* Al7TiW12O48 (P1): ML-r²SCAN estimated band gap 0.6 eV
* Th3Sc3SbO13 (R-3, #148): ML-r²SCAN estimated band gap 4.4 eV